# Surrogate-model predictions for possibly hypothetical materials (not first-principles results)

[ML-r2SCAN+rVV10] tetragonal Np₅Y₄Ca (I4/m, tetragonal): bare plasma frequency ωpl = 1.9 eV